Surrogate-model predictions

crystal & method & remark & work of separation [J m⁻²] \\
\hline
Rh(111) on CaSnO3(001) (orthorhombic perovskite structure) & estimated r2SCAN+rVV10 & this method failed a lab check: a work of adhesion's change between two substrates & 1.97 \\
Ni(111) on C(001) (diamond structure) & estimated r2SCAN+rVV10 & this method failed its lab check & 3.57 \\
orthorhombic Ir$_{3}$Si$_{4}$(100) deposited on cubic NaCl(110) & estimated r2SCAN+rVV10 & this method failed a lab check: work of separation & 0.46 \\
hexagonal AlB$_{2}$(10$\bar{1}$1) deposited on tetragonal CrO$_{2}$(110) & estimated r2SCAN+rVV10 & - & 2.82 \\
C15 YRh$_{2}$(110) deposited on orthorhombic Sr$_{2}$SnS$_{4}$(100) & estimated r2SCAN+rVV10 & this method failed a lab check: work of separation & 2.11 \\
P63/mmc Zr(10-10) on Im-3m Li(110) & estimated r2SCAN+rVV10 & - & 1.75 \\
cubic SiGe(110) deposited on tetragonal SnO$_{2}$(110) & estimated r2SCAN+rVV10 & - & 2.23 \\
tetragonal Cs$_{2}$HgO$_{2}$(001) deposited on cubic BaS(100) & estimated r2SCAN+rVV10 & - & 0.69 \\
Rh(111) on PdSi(111) (MnP structure) & estimated r2SCAN+rVV10 & this method has passed no lab check, and failed one on pairs that react & 3.97 \\
monoclinic NbSb$_{2}$(001) deposited on orthorhombic Ag$_{2}$O$_{3}$(010) & estimated r2SCAN+rVV10 & this method failed a lab check: work of separation & 7.67 \\
Ag(111) bonded to WC-terminated W$_{2}$C(110) (ζ-Fe2N structure) & estimated r2SCAN+rVV10 & this method has passed no lab check, and failed one on pairs that react & 2.34 \\
rhombohedral RbSmSe$_{2}$(10$\bar{1}$4) deposited on cubic KCl(110) & estimated r2SCAN+rVV10 & - & 0.39 \\
fcc Au(110) deposited on tetragonal SrNb$_{4}$O$_{6}$(001) & estimated r2SCAN+rVV10 & - & 1.78 \\
orthorhombic W$_{2}$C(010) deposited on tetragonal Nb$_{5}$Ge$_{3}$(110) & estimated r2SCAN+rVV10 & - & 5.11 \\
hexagonal InGaO$_{3}$(10$\bar{1}$2) deposited on cubic ScPtSb(110) & estimated r2SCAN+rVV10 & - & 1.56 \\
Ga(010) on CeO2(111) (fluorite structure) & estimated r2SCAN+rVV10 & this method failed a lab check: a work of adhesion's change between two substrates & 1.62 \\